Values estimated by a neural network:

crystal	space group	functional	remark	result
Al2B5	P2/m	ML-r²SCAN	-	TD 970 K
Cu4OBr6	P1	ML-r²SCAN	-	estimated min. direct gap 0.63 eV
a-Se-Si-Ge (19 at.% Si and 9 at.% Ge, balance Se)	-	ML-r²SCAN+rVV10	a learned potential made the glass	mean nearest-neighbour bond distance 2.322 Å
SnGa2ZnAs4	I-42m	ML-r²SCAN+rVV10 shifted to the HSE06 gap	-	direct absorption edge (α = 1 μm⁻¹) 1.04 eV
Y3ZnCa3Se8	R-3m	ML-r²SCAN	-	ρλ 46.2 ×10⁻¹⁶ Ω m²
Ga2ZnAuIn	Cmcm	ML-r²SCAN	-	interband imaginary permittivity ε″ at 5 eV 2.76
Ga7Pd5Ba	Imm2	ML-r²SCAN	-	lowest plasmon energy 13.1 eV
VKCsCl6	P312	ML-r²SCAN+U+rVV10 shifted to the HSE06 gap	-	ordinary-ray index of refraction at a wavelength of 589 nm 1.83